Machine-learning estimates, not calculations

Formula	Space group	Case	Theory	Remark	Result
2H-AlN	-	nitrogen vacancy paired with a chromium atom at an interstitial site	surrogate HSE06	shallow levels aren't counted	0/-1 thermodynamic level below the CBM 1.33 eV
Hf0.5Zr0.5O2 in hafnia's polar orthorhombic form, with Hf and Zr in alternate (001) planes	-	complex of a Ga atom occupying a Hf site and a Sc_Hf substitution	estimated HSE06	shallow levels aren't counted	distance of the -2/-4 level below the conduction band 0.17 eV
zinc-blende GaAs	F-43m	complex of substitutional Ti on the Ga site and Si substituting for As at nearest-neighbour separation	ML-HSE06	shallow levels aren't counted	energy of the 0/-1 transition below the conduction band bottom 0.2 eV
hexagonal gallium nitride	-	complex formed by vanadium at an interstitial site and a chlorine-on-nitrogen substitution	ML-HSE06 hybrid DFT	shallow levels aren't counted	E_CBM - E(2+/1+) 0.5 eV
baddeleyite (ZrO2)	-	F on the O site paired with Mo replacing a Zr atom	estimated HSE06	shallow levels aren't counted	depth of the +3/+2 level below the CBM 2.71 eV